At the ML-r2SCAN+rVV10 level, Fe₆Sc₃Ge₂ in Im-3m shows a bulk elastic modulus of 116 GPa.